Estimated by a model fitted to DFT

formula & symmetry & case & functional & result \\
\hline
HfO2 & Pca21 & Mg on Hf's site next to interstitial Mn & ML-predicted HSE06 & pair binding energy for (Mg_Hf-Mnᵢ) (q = +1) formed from Mg_Hf (q = -2) + Mnᵢ (q = +3) (positive if bound) 2.21 eV \\
cuprite Cu₂O & - & Cl–K defect pair (Cl_O–Kᵢ) & surrogate HSE06 & pair binding energy for neutral defects (positive if bound) 1.54 eV \\
β-Ga₂O₃ & - & Ca–Sn defect pair (Ca_Ga–Sn_Ga) & ML-predicted HSE06 & pair binding energy for neutral defects (positive if bound) 3.84 eV \\
2H-WS2 & P63/mmc & Mo on W's site next to S on W's site & ML-estimated HSE06 & pair binding energy for Fermi level at the conduction band minimum (positive if bound) -0.01 eV \\